Machine-learning estimates, not calculations

[ML-predicted HSE06] wurtzite AlN [P63mc], Na on Al's site next to P on N's site (remark: shallow levels aren't counted): ε(-1/-2) referenced to the valence band edge = 2.81 eV
[ML-HSE06] β-Si3N4 [P63/m], 1NN complex of Ca substituting for Si with O substituting for N (remark: shallow levels aren't counted): +1/0 level relative to the VBM = 0.64 eV